Formula, Space group, Method, Remark, Result
amorphous Si7Te54Se39, -, ML-r2SCAN+rVV10, a learned potential made the glass, average nearest-neighbor bond length 2.594 angstrom
Hf₂RuSi₂, "P4/mbm, No. 127", ML-r²SCAN, "probably metallic, and in good metals electrons carry most of the heat", minimum lattice thermal conductivity 1.05 W/m-K